- (110)-oriented InMg2NaSe4 surface in #31: ML-r2SCAN meta-GGA ionization energy 5.97 eV
- (001)-oriented O20Th7Zr3 surface in #2: ML-r2SCAN meta-GGA ionization energy 6.06 eV
- (101)-oriented GeMg2Te4 surface in #82: ML-r²SCAN+rVV10 ionization energy 5.46 eV
- (001)-oriented Br3Gd2N surface in #2: ML-r2SCAN meta-GGA ionization energy 6.85 eV
- (201)-oriented Cl2InTl surface in #198: ML-r²SCAN+rVV10 ionization energy 5.19 eV
- (021)-oriented BeC2Cs4GeN6 surface in #63: ML-r2SCAN meta-GGA ionization energy 2.43 eV
- (010)-oriented LuO4Sb surface in #15: ML-r2SCAN meta-GGA ionization energy 8.06 eV
- (001)-oriented Li2MgSe4Si surface in #111: ML-r2SCAN meta-GGA ionization energy 4.67 eV
- Ba2Ca3Ge2N6 in C2/m, (11-2) surface: ML-r2SCAN meta-GGA ionization energy 2.62 eV
- (40-1)-oriented BaCd2K2O4 surface in #12: ML-r2SCAN meta-GGA ionization energy 3.50 eV
- (001)-oriented GeSe surface in #63: ML-r2SCAN meta-GGA ionization energy 4.94 eV
- Rb2ReO2F4 in Cmc21, (021) surface: ML-r2SCAN meta-GGA ionization energy 3.57 eV
- (110)-oriented Ag3PSe4 surface in #31: ML-r2SCAN meta-GGA ionization energy 5.30 eV
- (110)-oriented As surface in #55: ML-r2SCAN meta-GGA ionization energy 5.09 eV
- (10-12)-oriented Na3NbO14Si5 surface in #150: ML-r2SCAN meta-GGA ionization energy 5.95 eV
- InAl3O6 in P21/c, (21-3) surface: ML-r2SCAN meta-GGA ionization energy 6.84 eV
- (11-3)-oriented monoclinic CoNa2O4Si surface: ML-r²SCAN+U ionization energy 4.33 eV
- (100)-oriented NPr3S3 surface in #62: ML-r²SCAN+D4 (remark: 4f levels left out) ionization energy 5.03 eV
- BaSc2ZrO6 in C2/m, (010) surface: ML-r2SCAN meta-GGA ionization energy 5.42 eV
- (011)-oriented N2S2 surface in #14: ML-r²SCAN+rVV10 ionization energy 6.72 eV
- (110)-oriented CrO4Rb3 surface in #31: ML-r2SCAN meta-GGA ionization energy 1.58 eV
- (211)-oriented CsCl-type OSr surface: ML-r2SCAN meta-GGA ionization energy 3.44 eV
- (110)-oriented AgBBaO6W surface in #216: ML-r2SCAN meta-GGA ionization energy 5.80 eV
- RaBe2As2 in I4/mmm, (001) surface: ML-r2SCAN meta-GGA ionization energy 1.27 eV